Estimated by a model fitted to DFT

Formula; Method; Work of separation W_sep [J/m^2]
Im-3m W(100) on Fm-3m ThP(100); ML-r²SCAN+rVV10; 3.17